- monolayer Bi2Se3/NbS2: ML-r2SCAN+rVV10 unrelaxed W_sep 0.27 J m⁻²
- Au3Ca2LaO14Si2Zr (C2, No. 5): ML-HSE06 estimated electronic band gap 3.42 eV
- (10-10) Al12La3Ni8Pt surface (P6/mmm, No. 191): ML-r2SCAN electron work function 3.68 eV
- (100) Al3Ga2Ni10Pu2Sc3 surface (P-4, No. 81): ML-r2SCAN+rVV10 electron work function 3.89 eV
- Cu2MgO2 (P41212, No. 92): ML-r2SCAN+rVV10 formation enthalpy -1.44 eV per atom
- CuCd2AlS4 (P-42m), (001) surface: an ML model of the study of adsorption in HSE06+D4 (starting from r2SCAN's structures) E_ads(H) from HSE06+D4 1.25 eV
- Al2Be4CuGaO8 (C2/c, No. 15): ML-r2SCAN m_e* 0.73 m_0
- AlBa2Rh2 (Immm, No. 71): ML-r2SCAN modulus of elasticity in shear 17.1 GPa
- Pd(001) on BaSO4(001) (baryte structure): ML-r2SCAN+rVV10 (remark: this method failed a lab check) ideal work of separation 0.61 J m⁻²
- Au(001) bonded to orthorhombic perovskite-structured LaInO3(100): ML-r2SCAN+rVV10 (remark: this method failed a lab check) ideal work of separation 1.07 J m⁻²
- amorphous Te67Se18Ga15: ML-r2SCAN+rVV10 (remark: a learned potential made the glass) mass per unit volume 5.41 g/cm3
- GdSi2 on diamond(111): ML-r2SCAN with HSE06 band edges (remark: this method failed a lab check; 4f levels left out) n-SBH 4.11 eV
- Y3GaSc (Pm-3m): ML-r2SCAN modulus of elasticity in shear 32.3 GPa
- Mg3S12Sb2SnSr12 (P1, No. 1): ML-r2SCAN+rVV10 estimated electronic band gap 1.30 eV
- CuS2Sc (P21/m, No. 11): ML-HSE06 estimated electronic band gap 1.89 eV
- Sb (R-3m), dilute Sc solute: ML-r2SCAN+rVV10 E_sol relative to the pure solute element -0.68 eV
- amorphous Si83Y8Ti6La3 oxide: ML-r2SCAN (remark: a learned potential made the glass) energy of formation per atom -3.02 eV per atom
- Hf2NpTaSi2C (Pmma), (113) surface: ML-PBEsol electron work function 3.92 eV
- O-terminated diamond(110)–Zr2Ag interface: ML-r2SCAN with HSE06 band edges (remark: this method failed a lab check) n-SBH 3.32 eV
- Cmcm TiSi2(021) on Pmn21 Cu2MgSiS4(110): ML-r2SCAN+rVV10 (remark: this method failed a lab check) ideal work of separation 0.72 J m⁻²
- (100) P2Se6Sn2 surface (P21/c, No. 14): ML-r2SCAN+rVV10 ionisation energy 5.62 eV
- O6SbSr2Y (P21/c, No. 14), strontium-site lithium: ML-DD-RSH-CAM (remark: further charges may be stable) charge-state transition level (1-/0) referenced to the VBM 2.07 eV
- (210) Mn8Ti surface (I4/mmm, No. 139): ML-r2SCAN specific surface energy 1.87 J m⁻²
- AlIMo3NiO12 (P-1, No. 2), at T = 300 K: ML-r2SCAN lattice thermal conductivity κ_l in the absence of isotopic disorder 2.83 W/mK